# Learned estimates of DFT results for possibly hypothetical materials (not first-principles results)

crystal & symmetry & case & functional & remark & result \\
\hline
CaMnCr6P5 & I-4m2 & (100) surface & ML-r2SCAN meta-GGA & - & WF 4.12 eV \\
Mg(0001)–rock salt-structured KBr(110) interface & - & - & ML-r2SCAN+rVV10 & this method failed a lab check & ideal work of separation (W$_{sep}$) 0.26 J m⁻² \\
Y$_2$Mg$_5$Sc$_2$PdPt$_{16}$ & No. 1 & - & ML-r2SCAN meta-GGA & - & plasma frequency ω$_p$ 2.96 eV \\
non-crystalline Mg$_{0.62}$Sr$_{0.28}$Ta$_{0.1}$O$_{1.15}$ & - & - & ML-r2SCAN meta-GGA & a learned potential made the glass & dielectric constant κ (static) 12.6 \\
TmAu(100) on top of CaF$_2$(111) & - & - & ML-r2SCAN+rVV10 with HSE06 band edges & this method failed a lab check; 4f levels left out & electron barrier height 1.63 eV \\
non-crystalline Si$_{0.92}$B$_{0.08}$O$_x$N$_y$ (N/(N+O) = 0.38) & - & - & ML-r2SCAN meta-GGA & a learned potential made the glass & dielectric constant κ (static) 5.30 \\
amorphous Si72K16Ni12 oxide & - & - & ML-r2SCAN with HSE06's shift & a learned potential made the glass; this method failed a lab check & estimated Tauc-plot optical bandgap 5.42 eV \\
Ti$_4$Mn$_6$O$_{19}$ & No. 197 & - & ML-r2SCAN+U & - & plasma frequency ω$_p$ 0.64 eV \\
TiSb2 on β-Ga2O3(001) & - & - & ML-r2SCAN with HSE06 band edges & this method failed a lab check & electron barrier height -0.02 eV \\
C$_{16}$H$_{11}$IO$_2$ & No. 62 & - & ML-r2SCAN+rVV10 & - & conduction-band effective mass 5.7 m_e \\
Ba$_2$MgGa$_2$P$_4$ & No. 12 & Si$_{Ga}$, under the most favorable growth conditions for the defect & ML-r2SCAN with HSE06 band edges & further charges may be stable & defect formation energy with E$_F$ halfway between the VBM and CBM 0.32 eV \\
AgRuF$_4$(011) slab & No. 14 & from the bulk band edges & ML-r2SCAN meta-GGA & - & ionization potential (IP) 6.07 eV \\
As2BrCuFInO4 & P-1 & - & ML-r2SCAN+rVV10 & - & shear modulus G 14.0 GPa \\
Rh2B & I4/mcm & B and Rh on each other's sites, charge: 0 & ML-r2SCAN meta-GGA & - & ΔE for site exchange of a nearby atom pair 4.02 eV \\
K0.5Ag0.5TaO3/BiGaO3 on PbSnO3(001) & - & - & an ML model of a dielectric-dependent hybrid + SOC & this method failed a lab check & valence band offset of K$_{0.5}$Ag$_{0.5}$TaO$_3$ with respect to BiGaO$_3$ -0.57 eV \\
CuCo$_2$F$_9$ & No. 5 & - & ML-r2SCAN+U & without LO-TO splitting & highest-frequency Γ mode without LO–TO splitting 644 1/cm \\
LiSrF3 & P-421c & - & ML-r2SCAN meta-GGA & - & effective mass of holes 7.8 m_e \\
Ta$_3$CN$_2$ & No. 123 & - & ML-r2SCAN meta-GGA & - & estimated band gap 0.00 eV \\
PaMo$_3$O$_{10}$ & No. 183 & - & ML-r2SCAN+U+rVV10 & - & shear modulus G 61 GPa \\
a-B$_{22}$Co$_{58}$Fe$_{14}$Ta$_6$ & - & - & ML-r2SCAN meta-GGA & a learned potential made the glass; the modulus is about 15% above a fully relaxed glass's & Young's modulus 190 GPa \\
ordered Sn$_{0.5}$Si$_{0.5}$S$_2$ & No. 82 & - & ML-r2SCAN meta-GGA & - & ion-clamped dielectric constant (r²SCAN) 5.17 \\
NH$_4$WO(SbO$_4$)·H$_2$O & No. 4 & - & ML-HSE06 hybrid DFT & - & electronic contribution to the dielectric constant 3.21 \\
Ra$_2$MgWO$_6$ & No. 225 & magnesium vacancy hopping, ion charge: 2, path: the easiest & ML-HSE06 on a learned potential's paths & - & activation barrier for hopping 3.15 eV \\
HgCdS (62.5% Hg)/In$_{0.25}$Ga$_{0.75}$P$_{0.5}$Sb$_{0.5}$ on Si(001) & - & - & ML-HSE06 + SOC & this method failed a lab check & conduction band offset of In$_{0.25}$Ga$_{0.75}$P$_{0.5}$Sb$_{0.5}$ with respect to Hg$_{0.625}$Cd$_{0.375}$S 1.08 eV \\